Machine-learning estimates for possibly hypothetical materials (not calculations)

With ML-r²SCAN, we obtain for SrCu9Sn4 (space group I4/mcm) a transverse acoustic velocity of 2.6 km s⁻¹. With ML-r²SCAN, we obtain for Ta3Cu2Si6Ni4B4W (space group Pmm2) a transverse acoustic velocity of 3.7 km s⁻¹. With ML-r²SCAN, we obtain for Nb4ZnGa9 (space group Cmmm) a transverse acoustic velocity of 3.2 km s⁻¹. With ML-r²SCAN, we obtain for AuInPt (space group P42/mmc) a transverse acoustic velocity of 1.6 km s⁻¹. Calculations on EuNi2Se4 (space group Fddd) with ML-r²SCAN yield a transverse acoustic velocity of 1.7 km s⁻¹. With ML-r²SCAN, we obtain for Ta2Ti4Zn9Si9 (space group Pmmm) a transverse acoustic velocity of 3.5 km s⁻¹. Calculations on LaPt2PZn (space group P4/nmm) with ML-r²SCAN yield a transverse acoustic velocity of 1.8 km s⁻¹. Calculations on Ti2PdCoNi2Ga2 (space group P-4m2) with ML-r²SCAN yield a transverse acoustic velocity of 2.6 km s⁻¹. Calculations on LaCo4B9W3 (space group P-3m1) with ML-r²SCAN yield a transverse acoustic velocity of 4.0 km s⁻¹. With ML-r2SCAN+rVV10, we obtain for As5Se8 (space group F-43m) a transverse acoustic velocity of 1.10 km s⁻¹. Calculations on Mn12Zn5 (space group R32) with ML-r²SCAN yield a transverse acoustic velocity of 2.7 km s⁻¹. Calculations on Li2Nb4O7(SeO3)4 (space group P-1) with ML-r²SCAN yield a transverse acoustic velocity of 3.0 km s⁻¹. Calculations on Sr14La3Al7Sb15 (space group Pmm2) with ML-r2SCAN+rVV10 yield a transverse acoustic velocity of 2.3 km s⁻¹. Calculations on ordered YMg0.8Zn0.2 (space group P4/mmm) with ML-r²SCAN yield a transverse acoustic velocity of 2.7 km s⁻¹. With ML-r²SCAN, we obtain for Li2TaIr4Al (space group P4/mmm) a transverse acoustic velocity of 2.7 km s⁻¹. With ML-r²SCAN, we obtain for HfPdPt2 (space group P-1) a transverse acoustic velocity of 2.2 km s⁻¹. With ML-r2SCAN+rVV10, we obtain for InGaTe (space group R-3m) a transverse acoustic velocity of 1.6 km s⁻¹. Calculations on La3Ni4O2 (space group C2/m) with ML-r²SCAN yield a transverse acoustic velocity of 2.1 km s⁻¹. With ML-r²SCAN, we obtain for ordered HgTe0.8Se0.2 (space group R3m) a transverse acoustic velocity of 1.3 km s⁻¹. Calculations on GeSbAs (space group R3m) with ML-r2SCAN+rVV10 yield a transverse acoustic velocity of 1.9 km s⁻¹. Calculations on CsSrPO4 (space group Pnma) with ML-r2SCAN+rVV10 yield a transverse acoustic velocity of 2.5 km s⁻¹. Calculations on Cd3Cu4Ge3O4 (space group Pmn21) with ML-r²SCAN yield a transverse acoustic velocity of 1.9 km s⁻¹. Calculations on CaNiZn (space group Pmna) with ML-r²SCAN yield a transverse acoustic velocity of 2.4 km s⁻¹. Calculations on FeCoRhAuF12 (space group C2/c) with ML-r2SCAN+U yield a transverse acoustic velocity of 2.2 km s⁻¹. With ML-r²SCAN, we obtain for MgPdSn2 (space group P21/m) a transverse acoustic velocity of 1.5 km s⁻¹. Calculations on Cu2Au4AlSb (space group R-3m) with ML-r²SCAN yield a transverse acoustic velocity of 1.13 km s⁻¹. Calculations on Pd3CuTl (space group Pm-3m) with ML-r²SCAN yield a transverse acoustic velocity of 1.9 km s⁻¹. With ML-r²SCAN, we obtain for ReBiB2O8 (space group P1) a transverse acoustic velocity of 2.0 km s⁻¹. Calculations on MnRhGa (space group P63/mmc) with ML-r²SCAN yield a transverse acoustic velocity of 2.5 km s⁻¹. Calculations on CsBrO3 (space group P31) with ML-r²SCAN yield a transverse acoustic velocity of 1.6 km s⁻¹. Calculations on Mg7CrCo16Ir8C8 (space group P4/mmm) with ML-r²SCAN yield a transverse acoustic velocity of 3.3 km s⁻¹. Calculations on NaGaBr4 (space group P21/c) with ML-r2SCAN+rVV10 yield a transverse acoustic velocity of 1.3 km s⁻¹.